{"compound": "Sr2ScTaS6", "space_group": "P21/c", "system": "neutral vacancy on the S sublattice, S-rich", "method": "ML-DFT (r2SCAN)", "defect formation energy [eV]": 3.08}